Compound, Theory, Remark, Ec − EF at the interface [eV]
ZnO(000-1) contacted by ErS, ML-r2SCAN with HSE06 band edges, this method failed a lab check; 4f levels left out, 0.05
Si(111) contacted by WB2, ML-r2SCAN with HSE06 band edges, this method failed a lab check, 0.59